{"compound": "Cu2SbAsTe2", "space_group": "Pmn21", "method": "ML-r2SCAN meta-GGA", "resistivity ρ at 300 K [micro-ohm cm]": 59}
{"compound": "CaLa5Se6", "space_group": "R-3", "method": "ML-r2SCAN meta-GGA", "resistivity ρ at 300 K [micro-ohm cm]": 35.8}
{"compound": "ordered W0.75Mo0.25C", "space_group": "P63/mmc, #194", "method": "ML-r2SCAN meta-GGA", "resistivity ρ at 300 K [micro-ohm cm]": 15.0}
{"compound": "YMn2Co2SiC", "space_group": "Cmcm", "method": "ML-r2SCAN meta-GGA", "resistivity ρ at 300 K [micro-ohm cm]": 67}